{"compound": "hexagonal Sc3PtAl3Ge2", "space_group": "P-62m", "method": "ML-r2SCAN+rVV10", "bulk modulus K [GPa]": 115}
{"compound": "SrSi/GaAs(110) interface", "method": "ML-r2SCAN with HSE06 band edges", "remark": "this method failed a lab check", "electron injection barrier [eV]": 0.51}
{"compound": "orthorhombic Zr3Zn5", "space_group": "Cmcm", "system": "migration of the Zr interstitial, path: the easiest", "method": "ML-r2SCAN on a learned potential's paths", "activation energy for migration [eV]": 0.68}
{"compound": "trigonal GdAlTeO6 (10-12)", "space_group": "P-31c", "method": "ML-r²SCAN", "ionization potential [eV]": 6.68}
{"compound": "MoB on ZnO(0001)", "method": "ML-r2SCAN with HSE06 band edges", "remark": "this method failed a lab check", "electron injection barrier [eV]": -0.31}
{"compound": "rhombohedral In7GeAs3S4", "space_group": "R3m", "method": "ML-r2SCAN+rVV10", "bulk modulus K [GPa]": 45.0}
{"compound": "antimonene monolayer/NiSi2(111) interface", "method": "ML-r2SCAN+rVV10 with HSE06 band edges", "remark": "this method failed a lab check", "electron injection barrier [eV]": 0.89}
{"compound": "Sb(0001)/Al-terminated 211 MAX-structured Nb2AlC(0001)", "method": "ML-r2SCAN+rVV10", "remark": "this method failed a lab check", "ideal work of separation [J m⁻²]": 1.08}
{"compound": "tetragonal Zr2TiSi2 (310)", "space_group": "P4/mbm", "method": "ML-r²SCAN", "work function φ [eV]": 3.88}
{"compound": "monoclinic CsSm(CO3)2", "space_group": "C2/c", "system": "Zr_Sm", "method": "ML-HSE", "remark": "further charges may be stable; 4f levels left out", "(0/1+) donor level above the valence band [eV]": 4.34}
{"compound": "trigonal Nd2Bi2P2PbAu2", "space_group": "P3m1", "method": "ML-r²SCAN", "remark": "4f levels left out", "estimated band-gap energy [eV]": 0.00}
{"compound": "orthorhombic Rb2Pd3Se4", "space_group": "Fmmm", "method": "ML-r²SCAN", "static k value": 10.7}
{"compound": "monoclinic Zr6CuBi2Se4 (001)", "space_group": "P21/m", "method": "an ML model of the study of adsorption in HSE06 (starting from r2SCAN+rVV10's structures)", "ΔE_S* (HSE06) [eV]": -1.11}
{"compound": "orthorhombic PtSiSb2 (110)", "space_group": "Cmc21", "method": "ML-r2SCAN+rVV10", "work function φ [eV]": 4.65}
{"compound": "trigonal CaGe2 (02-21)", "space_group": "P-3m1", "method": "ML-r²SCAN", "specific surface energy [J m⁻²]": 0.75}
{"compound": "VPdP", "space_group": "Pnma", "system": "(101) surface", "method": "ML-r²SCAN", "specific surface energy [J m⁻²]": 1.49}